Si6O11(C4H10Hg2)(OH)2 (C2/c) was studied in ML-HSE06, where its net magnetization equals 0.000 μB per atom.